Estimated by a model fitted to DFT

formula & symmetry & case & theory & remark & result \\
\hline
wurtzite ZnO & - & Ga_i migration, singly positive & surrogate DFT (r2SCAN) & - & migration barrier 0.83 eV \\
m-HfO2 & - & pair made of Cd substituting for Hf and F substituting for O (CdHf–FO) & surrogate hybrid DFT (HSE06) & - & binding energy (positive if they attract) (Cd_Hf(-2) + F_O(+1) → Cd_Hf–F_O(-1)) 0.99 eV \\
zinc-blende InP & - & pair made of Fe substituting for In and S substituting for P (FeIn–SP) & ML-hybrid DFT (HSE06) & - & binding energy (positive if they attract) (between neutral defects) 1.25 eV \\
α-quartz SiO2 & - & pair made of S substituting for O and interstitial Cr (S_O–Cr_i) & ML-estimated hybrid DFT (HSE06) & - & binding energy (positive if they attract) (S_O(0) + Cr_i(+2) → S_O–Cr_i(+2)) 0.53 eV \\
4H-SiC & - & pair made of Sn substituting for Si and a C-site vacancy (SnSi–VC) & ML-hybrid DFT (HSE06) & shallow levels aren't counted & transition level above valence band (+1/0) 1.6 eV \\
hexagonal GaN & - & pair made of Mo substituting for Ga and Sc substituting for Ga (MoGa–ScGa) & surrogate hybrid DFT (HSE06) & - & binding energy (positive if they attract) (Mo_Ga(+1) + Sc_Ga(0) → Mo_Ga–Sc_Ga(+1)) 0.14 eV \\
diamond cubic Si & Fd-3m & Ge on Si's site next to a vacancy of Si & ML-estimated hybrid DFT (HSE06) & - & binding energy (positive if they attract) (Ge_Si(0) + v_Si(-1) → Ge_Si–v_Si(-1)) 0.44 eV \\
wurtzite AlN & P63mc, No. 186 & pair made of P substituting for N and Sn substituting for Al (PN–SnAl) & ML-hybrid DFT (HSE06) & - & binding energy (positive if they attract) (P_N(0) + Sn_Al(-1) → P_N–Sn_Al(-1)) 0.64 eV \\
rhombohedral LaAlO3 & - & pair made of B substituting for La and C substituting for Al (BLa–CAl) & estimated hybrid DFT (HSE06) & - & binding energy (positive if they attract) (Fermi level at the conduction band's bottom) 1.75 eV \\
Ge-I & - & pair made of substitutional F and substitutional Si (FGe–SiGe) & surrogate hybrid DFT (HSE06) & shallow levels aren't counted & transition level above valence band (0/-1) 0.55 eV \\
InGaZnO4 & P2/m & Sn on Ga's site next to interstitial Mn, an ordered alloy & ML-hybrid DFT (HSE06) & shallow levels aren't counted & transition level above valence band (+4/+3) 0.52 eV \\
zinc-blende GaAs & F-43m, No. 216 & pair made of Al substituting for Ga and interstitial C (Al_Ga–C_i) & estimated hybrid DFT (HSE06) & - & binding energy (positive if they attract) (Al_Ga(0) + C_i(-1) → Al_Ga–C_i(-1)) 0.3 eV \\